These calculated values have been blurred a little, so none is exact.

At the approximate DFT (r2SCAN) level, the E_seg (relative to bulk Si₀.₇₅Ge₀.₂₅) for the Si/Si₀.₇₅Ge₀.₂₅(001) heterostructure with N replacing an interfacial Ge or Si atom (1.66×10¹⁴ cm⁻²) (remark: another sort of site lies lower; the alloy is an ordered stand-in; a nearly equal site gives another shift) is about 0.03 eV.
With approximate r²SCAN+rVV10, the work of separation W_sep for NiAl(110) on Mo2B(101) (CuAl2 structure) is 3.98 J/m².
With approximate hybrid DFT (HSE06), the trap level Et − Ev (+5/+3) for oxygen-site carbon next to oxygen-site fluorine in β-gallium sesquioxide (C2/m) (remark: C_O–F_O(+5) may not be converged; the host may rearrange around C_O–F_O(+3)) is 1.68 eV.
The table lists the approximate r²SCAN with HSE06 band edges barrier height ΦBn for the YCu₅/CdTe(001) contact (remark: this method failed its lab check) as 0.16 eV.
We consider the SrHf₀.₅Ti₀.₅O₃/SrZrO₃ heterojunction, coherently strained to (001)-oriented KTaO₃ (remark: this method failed a lab check: barrier for electrons), for which the approximate dielectric-dependent hybrid+SOC electron barrier from SrHf₀.₅Ti₀.₅O₃ into SrZrO₃ is about 0.87 eV.
For the hole barrier from LiRhO₂ into Al₂O₃ for a LiRhO₂(0001) [R-3m]/Al₂O₃(01-12) [R-3c] junction, the approximate r²SCAN+rVV10 with HSE06 band edges value is 1.69 eV.
The approximate DFT (r2SCAN) result for the trap level Et − Ev (+2/+1) of a tellurium substitutional next to an interstitial carbon atom in diamond cubic elemental silicon (remark: the host may rearrange around Te_Si–C_i(+1)) is -0.3 eV.
As for a Li₂S(111) [Fm-3m]/InN(10-10) [P6₃mc] junction, the electron barrier from InN into Li₂S with approximate r²SCAN+rVV10 with HSE06 band edges comes out at about 2.30 eV.
In this work, the work of separation W_sep for ScB₂(10-11) [P6/mmm] grown on Fe₂O₃(0001) [R-3c] (remark: this method failed a lab check: work of separation) at the approximate r²SCAN+rVV10 level is 2.8 J/m².
Modelling Ti migration by the vacancy mechanism in ZrO2 (P21/c, monoclinic, on Zr's site, paired with a vacancy of Zr, charge -4) with approximate DFT (r2SCAN), one finds that the E_mig along [0 0 1] is about 2.39 eV.
With approximate DFT (r2SCAN), the E_seg (relative to bulk In₀.₅Ga₀.₅P) for Zn_Al, Zn_Ga or Zn_In at the In₀.₅Al₀.₅P/In₀.₅Ga₀.₅P(001) interface (0.78×10¹⁴ cm⁻²) is -0.02 eV.
